All values below are estimates from a machine-learned model of what the named method would give, not calculations or measurements. Some random noise has been added.

For reference, the ML-estimated r2SCAN+rVV10 work of separation (relaxed separated slabs minus the joined interface, per unit area, with the impurity on its preferred side) for Rh(111) deposited over 0.15 ML of H on calcite-type CaCO3(10-14) (remark: this method failed a lab check: a work of adhesion's change between two substrates) is 0.7 J/m2.
With exchange and correlation described by ML-estimated r2SCAN+rVV10, the work of separation (relaxed, with the impurity staying on whichever surface gives the lower energy) for the Bi(0001)/tungsten carbide-type TaN(10-10) interface with H at 6.9 atoms per nm² (remark: this method has passed no lab check, and failed one on pairs that react) is 0.5 J/m².
Evaluating the relaxed separation work (lower of the values for leaving the impurity on the film or on the substrate) for the Be(0001)-on-Ti-ended aluminium diboride-type TiB2(0001) interface carrying Cl at 6.3 atoms per nm² (remark: this method has passed no lab check, and failed one on pairs that react) with ML-estimated r2SCAN+rVV10 gives 0.29 J/m².
As for a layer of Cu(111) on a substrate of WSi2(001) (molybdenum disilicide structure) with 7.3 atoms of F per square nanometre sandwiched between them (remark: not checked against measurements), the work of separation (relaxed separated slabs minus the joined interface, per unit area, with the impurity on its preferred side) with ML-estimated r2SCAN comes out at 0.1 J/m2.
Property: interfacial work of separation; system: Au(001) deposited over Al at 7.9 atoms per nm² on GeO2(100) (rutile structure) (remark: this method failed a lab check: a work of adhesion's change between two substrates); ML-estimated r2SCAN+rVV10 value: 2.09 J/m².
For Cu(111) deposited over B at an areal density of 2.4 nm^-2 on MgF2(100) (rutile structure) (remark: not checked against measurements), ML-estimated r2SCAN gives the relaxed adhesion energy (work per area to split the interface, minimized over which surface keeps the impurity) as 0.0 J/m2.
The table lists the ML-estimated r2SCAN+rVV10 impurity-modified work of separation for a layer of Ni(111) on a substrate of WO3(010) (monoclinic tungsten trioxide structure) with 5.4 atoms/nm² of Mg sandwiched between them (remark: this method failed a lab check: a work of adhesion's change between two substrates) as about 1.57 J/m2.
In this work, the relaxed separation work for NiAl(110) in contact with fluorite-type CoSi2(111) across an interface containing O at an areal density of 13.3 nm^-2 (remark: not checked against measurements) at the ML-estimated r2SCAN level is about 0.83 J/m2.
Turning to an interface holding 4.6 atoms/nm² of N between Cr(110) and sinoite-type Si2N2O(110) (remark: this method failed its lab check), the ML-estimated r2SCAN+rVV10 interfacial work of separation amounts to 1.6 J/m2.
In the ML-estimated r2SCAN description of NiAl(110) on Mo2C(111) (ζ-Fe2N structure) with N at an areal density of 11.2 nm^-2 trapped beneath the film (remark: not checked against measurements), the work of separation is about 1.78 J/m².
